Estimates, from a fitted model

For each compound: ML-estimated Knoop hardness [GPa]; ML-estimated enthalpy of formation [eV atom⁻¹]; ML-estimated Young's modulus [GPa]; ML-estimated Debye temperature [K]
Na3GaF6 (P21/c), 2.63 -3.1 64 414
Ti₀.₂₁W₀.₇₉C, 28.2 -0.34 562 643
K₂AlP₂S₇, 1.54 -1.0 24.7 231
YbY₂Bi₂, 2.25 -0.9 76 187
Ge2Pd3, 4.80 -0.53 114 260
Tl2Sn(SbS3)2, 0.484 -0.40 35.3 175
Co₂B₃, 16.0 -0.25 358 787
YbZn2Bi2, 1.70 -0.41 49.7 164
LiNdSn, 2.92 -0.73 86 278
Li3Pd0.75Ru0.25, 1.15 -0.18 36.8 274
Si₂Bi₂Te₂Pb, 1.31 -0.15 33.8 138
orthorhombic Mn₂AlZn₂ (#65), 3.58 -0.15 138 392
LiCo₂Sn, 5.3 -0.12 194 436
Pt0.4Pd0.6Sb0.57Bi1.35, 3.60 -0.32 77 174
Hg₄In₇, 0.50 -0.06 20.2 101
FeCoCuPd, 2.44 -0.06 160 337
La₂Co₁₆.₅Ti₀.₅, 4.61 -0.07 143 343
Cu₁.₁Sb₀.₂₄₂₅As₀.₇₂₇₅Pd₀.₁₄Pt₀.₈₃Se₂.₉₆, 1.88 -0.31 56 211
Co₀.₇₁Ti₁.₂₉FeGe, 9.8 -0.54 244 478
Al₂.₉₂₈₅Ni₂.₀₀₉₅Sn₀.₀₄Fe₀.₀₂₂, 14.0 -0.58 231 570
Ti₀.₇₅V₀.₂₅C, 32.9 -0.9 476 918
VSi, 12.9 -0.52 285 651
Lu₃Sb₅O₁₂, 4.56 -2.4 85 291
HfTaTiVZr, 3.66 -0.07 96 197